Surrogate-model predictions

ML-predicted r²SCAN+rVV10 predicts that BaMoO3(100) [Pm-3m] on top of Er(10-10) [P63/mmc] has a work of separation (WoS) of 3.38 J/m^2.
ML-predicted r²SCAN+rVV10 gives Mg(0001) [P63/mmc] on top of TaGe2(0001) [P6222] a work of separation (WoS) of 1.96 J/m^2.
ML-predicted r²SCAN+rVV10 gives P63/mmc Ru(0001) on Pnma Nb2C(100) a work of separation (WoS) of 4.01 J/m^2.
ML-predicted r²SCAN+rVV10 gives W(110) on ZnAl2O4(001) (spinel structure) (remark: this method failed a lab check: a work of adhesion's change between two substrates) an interfacial cleavage energy of 1.57 J/m^2.
ML-predicted r²SCAN+rVV10 predicts that P42/mnm IrO2(101) on P63/mmc Cd(10-10) has a work of separation (WoS) of 1.91 J/m^2.
ML-predicted r²SCAN+rVV10 gives Nb3Sn(110) [Pm-3n] on top of LaPd3(111) [Pm-3m] a work of separation (WoS) of 3.24 J/m^2.
ML-predicted r²SCAN+rVV10 gives PtTe2(0001) [P-3m1] on top of PtSi(101) [Pnma] a work of separation (WoS) of 1.18 J/m^2.
ML-predicted r²SCAN+rVV10 predicts that AlB2(0001) [P6/mmm] on top of Sr3BiN(100) [Pm-3m] (remark: this method failed a lab check: work of separation) has a work of separation (WoS) of 1.45 J/m^2.
ML-predicted r²SCAN+rVV10 gives Cmcm Pd3Te2(010) on P63/mmc Tc(0001) a work of separation (WoS) of 3.07 J/m^2.
ML-predicted r²SCAN+rVV10 gives Fm-3m Ir(111) on F-43m CuI(110) (remark: this method failed a lab check: work of separation) a work of separation (WoS) of 1.37 J/m^2.
ML-predicted r²SCAN+rVV10 predicts that Sr2Ta2O7(010) [Cmcm] on top of KZnF3(100) [Pm-3m] has a work of separation (WoS) of 1.03 J/m^2.
ML-predicted r²SCAN+rVV10 predicts that Nd2S3(101) [Pnma] on top of PbF2(110) [Fm-3m] has a work of separation (WoS) of 0.85 J/m^2.
ML-predicted r²SCAN+rVV10 gives I4/mcm Ta2Ni(101) on Im-3m V(100) a work of separation (WoS) of 4.91 J/m^2.
ML-predicted r²SCAN+rVV10 gives the Tl(0001)–BaF2(110) interface (remark: this method failed a lab check: a work of adhesion's change between two substrates) an interfacial cleavage energy of 0.33 J/m^2.
ML-predicted r²SCAN+rVV10 predicts that Pt2Te3(0001) [R-3m] on top of TiGa3(112) [I4/mmm] has a work of separation (WoS) of 0.9 J/m^2.
ML-predicted r²SCAN+rVV10 predicts that P42/mnm SnO2(110) on Pm-3m Ca3PN(110) has a work of separation (WoS) of 1.55 J/m^2.
ML-predicted r²SCAN+rVV10 gives YAg(110) [Pm-3m] on top of Ti5Si3(10-10) [P63/mcm] a work of separation (WoS) of 2.91 J/m^2.
ML-predicted r²SCAN+rVV10 predicts that SrTl(100) [Pm-3m] on top of KMgF3(100) [Pm-3m] (remark: this method failed a lab check: work of separation) has a work of separation (WoS) of 1.06 J/m^2.
ML-predicted r²SCAN+rVV10 gives the Pb(111)–LiNbO3(11−20) interface (remark: this method failed a lab check: a work of adhesion's change between two substrates) an interfacial cleavage energy of 0.36 J/m^2.
ML-predicted r²SCAN+rVV10 gives PtTe(0001) [R-3m] on top of ZrTe(11-20) [P-6m2] a work of separation (WoS) of 1.18 J/m^2.
ML-predicted r²SCAN+rVV10 gives WB(001) [I41/amd] on top of TaC(100) [Fm-3m] a work of separation (WoS) of 3.85 J/m^2.
ML-predicted r²SCAN+rVV10 predicts that Ti2InN(0001) [P63/mmc] on top of CaZn2P2(0001) [P-3m1] (remark: this method failed a lab check: work of separation) has a work of separation (WoS) of 2.89 J/m^2.
ML-predicted r²SCAN+rVV10 predicts that YIr2(110) [Fd-3m] on top of CdF2(110) [Fm-3m] (remark: this method failed a lab check: work of separation) has a work of separation (WoS) of 2.55 J/m^2.
ML-predicted r²SCAN+rVV10 predicts that VNi3(101) [I4/mmm] on top of Pd4Se(100) [P-421c] has a work of separation (WoS) of 4.92 J/m^2.
ML-predicted r²SCAN+rVV10 predicts that Fm-3m LiF(100) on Pnma AlO2H(100) has a work of separation (WoS) of 0.39 J/m^2.
ML-predicted r²SCAN+rVV10 gives MoP(0001) [P-6m2] on top of CrO2(110) [P42/mnm] a work of separation (WoS) of 3.41 J/m^2.
ML-predicted r²SCAN+rVV10 gives P-3m1 Co2AlSi2(01-11) on Fd-3m NdPt2(110) a work of separation (WoS) of 3.09 J/m^2.
ML-predicted r²SCAN+rVV10 predicts that Hf(10-10) [P63/mmc] on top of SmRh(110) [Pm-3m] has a work of separation (WoS) of 3.4 J/m^2.
ML-predicted r²SCAN+rVV10 predicts that LaMg3(111) [Fm-3m] on top of MoS2(0001) [R3m] (remark: this method failed a lab check: work of separation) has a work of separation (WoS) of 1.14 J/m^2.
ML-predicted r²SCAN+rVV10 gives Fm-3m ZrN(100) on P63/mmc Mg(10-10) a work of separation (WoS) of 1.43 J/m^2.
ML-predicted r²SCAN+rVV10 gives Fm-3m Rh(100) on P63/mmc AgAlO2(10-10) (remark: this method failed a lab check: work of separation) a work of separation (WoS) of 1.85 J/m^2.
ML-predicted r²SCAN+rVV10 gives Pm-3m CsPbCl3(100) on P4/nmm PrOI(001) a work of separation (WoS) of 0.23 J/m^2.